Estimates for ideal, clean interfaces

| compound | theory | remark | interfacial work of separation [J m⁻²] |
|---|---|---|---|
| Pmmn Ag3Sn(001) on P42/mnm Ti2N(110) | ML-predicted r²SCAN+rVV10 | - | 3.24 |
| ZnSe(111)B/GaAs(111)A stack | ML-predicted r²SCAN+rVV10 | - | 1.7 |
| NbPd3(101)/SrTe(100) stack | ML-predicted r²SCAN+rVV10 | this method failed a lab check: work of separation | 1.4 |
| Ru2Si(001)/GeAsSe(001) stack | ML-predicted r²SCAN+rVV10 | this method failed a lab check: work of separation | 1.47 |
| Ta2C(01-11)/CaPtO3(010) stack | ML-predicted r²SCAN+rVV10 | this method failed a lab check: work of separation | 2.97 |
| Fe4N(110)/AlB2-type YSi2(10-10) stack | ML-predicted r²SCAN+rVV10 | - | 3.27 |
| Na2Se(110)/SnS2(0001) stack | ML-predicted r²SCAN+rVV10 | - | 0.29 |
| HfH2(112)/HfB2(10-11) stack | ML-predicted r²SCAN+rVV10 | - | 2.59 |